Predictions of a model fitted to DFT for real and hypothetical materials.

According to ML-r2SCAN, WB on 6H-SiC(000-1) has an interfacial energy σ of 2.4 J/m2.

At the ML-r2SCAN level, the NiZn/Ge(100) interface shows an interfacial energy σ of 0.8 J/m2.

At the ML-r2SCAN level, the MgEr/Ga$_{2}$AsSb(001) interface shows an interfacial energy σ of -1.7 J/m2.

At the ML-r2SCAN level, the AuCu$_{3}$/GaSb(100) interface shows an interfacial energy σ of 0.8 J/m2.